ML estimates for real and hypothetical materials:

We ran ML-r2SCAN on Sr2In2SnGeIr2 (P-3m1) and found that its plasma frequency is 4.1 eV.

When the interface between Pb(111) and YF3(001) (β-YF3 structure) is calculated with ML-r²SCAN+rVV10 (remark: this method failed a lab check), the reversible work per unit area to separate the interface into two free surfaces is 0.4 J m-2.

We ran ML-r²SCAN+rVV10 on InGaSb2(100) [zincblende (110)] with a TaO2(100) overlayer (remark: this method failed a lab check) and found that its work per unit area to separate the interface into two free surfaces is 0.6 J m-2.

When the (0001) surface of Rb3LuV2O8 (P-3m1) is calculated with ML-r2SCAN, the ionization energy is 6.0 eV.

We ran ML-r2SCAN on CuAl2/AlP(110) and found that its γ_int is 1.1 J m-2.

When the AlP0.0625Sb0.9375/Hg0.6875Mg0.3125S interface on Zn0.375Cd0.625Se(001) is calculated with ML-HSE06 + SOC (remark: this method failed a lab check), the band offset CBM(Hg0.6875Mg0.3125S) − CBM(AlP0.0625Sb0.9375) is -1.3 eV.

When TiAl(101) on HfN(110) (rock salt structure) is calculated with ML-r²SCAN+rVV10 (remark: this method failed a lab check), the reversible work per unit area to separate the interface into two free surfaces is 3.5 J m-2.

When K9Rb9Al4Ag6P12 (Pm) is calculated with ML-r2SCAN, the direction-averaged phonon thermal conductivity of the isotopically pure crystal at 300 K from the Boltzmann transport equation with r2SCAN is 0.5 W m⁻¹ K⁻¹.

When BiZrSi2O8 (I-4m2) is calculated with ML-r2SCAN, the E_f is -2.6 eV per atom.

We ran ML-r²SCAN+rVV10 on the (102) surface of La2Nb2O7 (P-1) and found that its ionization energy is 3.3 eV.

We ran ML-r²SCAN+rVV10 on P21/m Pt6Si5(001) on Pnnm RuAs2(010) (remark: this method failed a lab check) and found that its work per unit area to separate the interface into two free surfaces is 2.1 J m-2.

We ran ML-r²SCAN+rVV10 on the (150) surface of Ca3MoS11 (Cmce) and found that its surface energy σ is 0.4 J m-2.